ML-r2SCAN+rVV10 predicts that Be₃Sb₂P₄ (space group P2₁) has an E_f of -0.21 eV per atom.

ML-r²SCAN gives BiY₃(LaO₃)₄ (space group R3) an E_f of -3.42 eV per atom.

ML-r²SCAN gives Hf₂Ta₆C₇ (space group P4₃32) an E_f of -0.82 eV per atom.

ML-r²SCAN predicts that BaNa₈Zn₂ (space group C2/m) has an E_f of 0.01 eV per atom.

ML-r²SCAN gives Ca2RuOF6 (space group Cc) an E_f of -3.09 eV per atom.

ML-HSEsol predicts that K₄Ag₂Cu₄SiTe₇ (space group C222₁) has an E_f of -0.55 eV per atom.

ML-r²SCAN gives RhPdBe₂ (space group P222₁) an E_f of -0.64 eV per atom.

ML-r²SCAN predicts that Sr2Rh (space group Fm-3m) has an E_f of -0.08 eV per atom.